{"compound": "Gd₂Mn₂BeV₄O₁₄", "space_group": "C2/c", "method": "ML-r2SCAN", "E_f [eV/atom]": -2.84}
{"compound": "V(O2)F3", "space_group": "Cmcm", "method": "ML-r²SCAN+U", "E_f [eV/atom]": -2.14}
{"compound": "KNaThTiN₄", "space_group": "I-42d", "method": "ML-r²SCAN+rVV10", "E_f [eV/atom]": -0.99}
{"compound": "K4CuAgP2", "space_group": "R3", "method": "ML-r²SCAN+rVV10", "E_f [eV/atom]": -0.41}
{"compound": "Sc₆Co₂₂Ni₃Pt₃", "space_group": "P1", "method": "ML-r2SCAN", "E_f [eV/atom]": -0.25}
{"compound": "ZrCoRhSn", "space_group": "F-43m", "method": "ML-r2SCAN", "E_f [eV/atom]": -0.64}
{"compound": "SrMn(AsO₄)₂", "space_group": "C2/m", "method": "ML-r²SCAN+U", "E_f [eV/atom]": -1.94}
{"compound": "Nb₅V₂Mo₅", "space_group": "C2/m", "method": "ML-r2SCAN", "E_f [eV/atom]": -0.06}
{"compound": "Ni₆Ge₂Sb", "space_group": "P-62m", "method": "ML-r2SCAN", "E_f [eV/atom]": -0.16}
{"compound": "La₆PdSb₂", "space_group": "P-62m", "method": "ML-r²SCAN+rVV10", "E_f [eV/atom]": -0.88}
{"compound": "Ti₇Ge₂N₁₀", "space_group": "P4/mmm", "method": "ML-r2SCAN", "E_f [eV/atom]": -1.39}
{"compound": "SrLuCuSe₃", "space_group": "Pnma", "method": "ML-r2SCAN", "E_f [eV/atom]": -1.76}